Estimates, from a fitted model

# ML-estimated forbidden gap [electron-volts]
Cr2F12Li = 2.28
AlF3O2Se = 5.97
InSb0.16P0.84 = 0.97
CdS0.25Te0.75 (F-43m, cubic) = 1.49
Sc0.31Al0.69N = 4.69
Br3CaRb = 6.45
H9ReSr = 3.73
Sr0.33Ca0.67MoO4 = 4.35